Predictions of a model fitted to DFT for possibly hypothetical materials:

We ran ML-DFT-r2SCAN on the trigonal Ca3Cu4Zn2 (0001) surface (space group P-3m1) and found that its work function is 2.6 eV.